Estimates, from a fitted model

For each compound: ML-estimated mean atomic volume [Å³ per atom]; ML-estimated thermal conductivity k [W/(m K)]; ML-estimated heat of formation [eV/atom]; ML-estimated point of fusion [kelvins]
LaAs5O14: 13.51 2.86 -1.79 1155
Li2Cr3Ni2O12: 11.69 3.24 -1.76 1147
Sr2Pr2Sc4O11: 13.23 2.47 -3.74 2358
Li11Ga3I4O20: 11.61 1.27 -1.70 1023
Mn0.8Lu0.2: 15.47 5.4 -0.13 1515
NdRuP2: 18.18 11.5 -1.12 1846
CaGePd: 20.0 21.1 -0.80 1432
Cu8GeTe6: 21.8 1.12 -0.14 1112
Pr3Si2ClO8 (No. 15): 14.29 2.08 -3.52 1962
Sr3InSe4Cl: 27.9 0.80 -1.92 1476
KNaF3: 15.39 2.20 -2.50 663
AsIBr1.2O4.8: 17.94 1.51 -0.69 597
KYV2Mo3O16: 15.07 1.86 -2.37 1178
NbO2F3: 14.67 1.82 -2.39 477
Hf3MnO: 16.13 9.3 -1.23 2080
Tl13Ge3MoS16: 27.2 0.351 -0.45 759
SnP0.4Ge0.6Se: 24.5 1.09 -0.33 859
RbAg6AsPbS6: 22.5 0.205 -0.33 917
Sr2Li8Ru7: 17.60 18.6 0.08 995
Eu4O6Pt: 14.47 3.02 -2.85 2120
Cs2AsO3F: 21.6 0.86 -2.13 995
(NH4)3PO8: 8.52 1.05 -0.98 428
H5F8: 10.51 2.95 -1.24 142
Ca4Fe(ReS6)2: 21.8 2.03 -1.23 1322